Estimates for ideal, clean interfaces

[surrogate r2SCAN+rVV10] I4/mmm In(110) on P41212 SiO2(001) (remark: this method failed a lab check: work of separation): work of separation = 1.18 J/m²
[surrogate r2SCAN+rVV10] P63/mmc Co(0001) on P6/mmm AlB2(10-12): work of separation = 3.84 J/m²